Compound	Symmetry	Case	Functional	Remark	Result
CoSi2(110)/ML MoSSe (Se side down) contact	-	-	ML-r2SCAN+rVV10	-	unrelaxed work of separation W_sep 0.59 J/m^2
(0001)-oriented KRbMg2S3 surface	R-3m, rhombohedral	-	ML-r2SCAN	-	E_vac − E_VBM 2.35 eV
Sc5Pd2Bi	I4/mcm, tetragonal	-	ML-r2SCAN	-	average linear thermal expansion coefficient at 300 K 13.8 10⁻⁶/K
Ti7Sn3Ir5Rh2Au2	P4/mmm	-	ML-r2SCAN	-	predicted band-gap energy 0.00 eV
PbHf2O2	I4/mmm, tetragonal	-	ML-r2SCAN	-	B_0 130 GPa
SrYAgTe3	Cmcm, orthorhombic	-	ML-r2SCAN+rVV10	-	effective mass of electrons 0.60 m_e
(010)-oriented Dy2CdS4 surface	Pnma, orthorhombic	-	ML-r2SCAN	4f levels left out	E_vac − E_VBM 6.19 eV
Hg0.25Cd0.75Se/MgSe0.9375Te0.0625 on InP(001)	-	-	ML-HSE06 with spin–orbit coupling	this method failed a lab check	valence band step from MgSe0.9375Te0.0625 to Hg0.25Cd0.75Se 0.74 eV
Na8Cl7F	Cc, monoclinic	-	ML-r2SCAN+rVV10	without LO-TO splitting	top zone-centre optical mode 308 cm⁻¹
Pm-3m MgAg(100) contact on F-43m LuHfBi(110)	-	-	ML-r2SCAN+rVV10 with HSE06 band edges	this method failed a lab check	n-type Schottky barrier height 0.41 eV
(112)-oriented silver(I) tetrafluoroborate surface	Cmcm, orthorhombic	from the bulk band edges	ML-HSE06	-	E_vac − E_VBM 8.81 eV
junction between InGaAs (In fraction 0.9375) and In0.8125Al0.0625Ga0.125As, strained to InP (001)	-	-	ML-HSE06 with spin–orbit coupling	this method failed a lab check	conduction band step from In0.9375Ga0.0625As to In0.8125Al0.0625Ga0.125As 0.10 eV